Machine-learning estimates, not calculations

4H-SiC, Ag_C-B_Si pair by estimated HSE06 → binding energy E_b for Ag_C[+1] + B_Si[-1] -> (Ag_C–B_Si)[0] (> 0 is attractive) 2.4 eV
monoclinic HfO2, C_O-I_O pair by surrogate HSE06 (remark: shallow levels aren't counted) → transition level ε(+3/+5) measured from the VBM 2.39 eV